{"compound": "Ta2Pt3Se8", "space_group": "Pbam, no. 55", "system": "substitutional arsenic on the selenium site, in the growth that favours it most", "method": "ML-r2SCAN with HSE06 band edges", "remark": "further charges may be stable", "defect formation energy E^f for a mid-gap Fermi level [eV]": 1.11}
{"compound": "zinc orthoperiodate", "space_group": "P-31c, no. 163", "system": "substitutional nitrogen on the oxygen site, in the growth that favours it most", "method": "ML-r2SCAN with HSE06 band edges", "remark": "further charges may be stable", "defect formation energy E^f for a mid-gap Fermi level [eV]": 4.75}
{"compound": "Ra3(AsO4)2", "space_group": "P-3m1", "system": "S on As's site, in the growth that favours it most", "method": "ML-r2SCAN with HSE06 band edges", "remark": "further charges may be stable", "defect formation energy E^f for a mid-gap Fermi level [eV]": -0.25}
{"compound": "diarsenic tritelluride", "space_group": "P63, no. 173", "system": "substitutional silicon on the arsenic site, in the growth that favours it most", "method": "ML-r2SCAN+rVV10 with HSE06 band edges", "remark": "further charges may be stable", "defect formation energy E^f for a mid-gap Fermi level [eV]": 1.13}
{"compound": "Ag2CdGeSe4", "space_group": "I-42m, no. 121", "system": "germanium-site vacancy, in the growth that favours it most", "method": "ML-r2SCAN with HSE06 band edges", "remark": "further charges may be stable", "defect formation energy E^f for a mid-gap Fermi level [eV]": 2.33}
{"compound": "In4Sn3O12", "space_group": "P1, no. 1", "system": "substitutional fluorine on the oxygen site, in the growth that favours it most", "method": "ML-r2SCAN with HSE06 band edges", "remark": "further charges may be stable", "defect formation energy E^f for a mid-gap Fermi level [eV]": -1.70}
{"compound": "AgLuS2", "space_group": "I-42d, no. 122", "system": "lutetium-site vacancy, in the growth that favours it most", "method": "ML-r2SCAN with HSE06 band edges", "remark": "further charges may be stable", "defect formation energy E^f for a mid-gap Fermi level [eV]": 1.50}
{"compound": "strontium scandate", "space_group": "Pnma, no. 62", "system": "substitutional arsenic on the oxygen site, in the growth that favours it most", "method": "ML-r2SCAN with HSE06 band edges", "remark": "further charges may be stable", "defect formation energy E^f for a mid-gap Fermi level [eV]": 3.99}